Estimates from a network trained on simulations for real and hypothetical materials (not simulated directly)

amorphous Cu49Si27Zr24 oxide
functional: ML-DFT-r2SCAN
remark: a learned potential made the glass
static k value: 12.1

Zn0.41Ga0.37Mg0.12Si0.1O1.28 glass
functional: ML-DFT-r2SCAN
remark: a learned potential made the glass
static k value: 10.8

strontium aluminum oxynitride glass (Sr0.89Al0.11O0.794N0.174)
functional: ML-DFT-r2SCAN
remark: a learned potential made the glass
static k value: 15.0

In0.41S0.3Ge0.29 glass
functional: ML-DFT-r2SCAN
remark: a learned potential made the glass
static k value: 26.6

bismuth magnesium silicon oxynitride glass (Bi0.54Mg0.34Si0.12O0.624N0.511)
functional: ML-DFT-r2SCAN
remark: a learned potential made the glass
static k value: 20.5

Mg0.49Al0.39Ti0.08Si0.04O1.31 glass
functional: ML-DFT-r2SCAN
remark: a learned potential made the glass
static k value: 10.0

amorphous La64Al36 oxide
functional: ML-DFT-r2SCAN
remark: a learned potential made the glass
static k value: 20.0

Se0.82Ag0.16Bi0.02 glass
functional: ML-DFT-r2SCAN
remark: a learned potential made the glass
static k value: 17.3